ML estimates (not simulated directly)

[ML-r2SCAN meta-GGA] CaCo (R-3m): resistivity at 300 K = 20 μΩ cm
[ML-r²SCAN with HSE06 band edges] MoB contact to β-Ga2O3(100) (remark: this method failed a lab check): electron barrier = 0.3 eV
[ML-r2SCAN meta-GGA] tetragonal Mg3Sc2 (I4/mmm): resistivity at 300 K = 25 μΩ cm
[ML-r2SCAN meta-GGA] orthorhombic GaAuNd (Pnma): resistivity at 300 K = 76 μΩ cm
[ML-r2SCAN meta-GGA] tetragonal AuRhSrP2 (I-4m2): plasma frequency = 4.2 eV
[ML-HSE06 hybrid DFT] orthorhombic ZrMgO3 (Pnma): predicted band gap = 5.6 eV
[ML-r²SCAN+U] monoclinic TiLaSiO5 (C2/c) (remark: without LO-TO splitting): top optical phonon = 937 cm⁻¹
[ML-r²SCAN+rVV10 with HSE06 band edges] AlPO4(0001)/Ca2V2O7(001) heterojunction: valence offset (film less substrate) = -0.5 eV
[an ML model of a dielectric-dependent hybrid+SOC] Pb0.5Ba0.5ZrO3–CaSnO3 heterointerface grown on BaSnO3(001) (remark: this method failed a lab check): hole barrier from the first layer into the second = 1.1 eV
[ML-r²SCAN+rVV10] rhombohedral Pd8Nb4Tl5 (R3m), (0001) facet: work function = 4.2 eV
[an ML model of a dielectric-dependent hybrid+SOC] Y0.5La0.5InO3–CaHfO3 heterointerface grown on PbTiO3(001) (remark: this method failed a lab check): hole barrier from the first layer into the second = 0.6 eV
[ML-r²SCAN+rVV10] monoclinic Rh2Co5Ta3Ca4C2O6 (P21/m): energy of formation = -1.6 eV per atom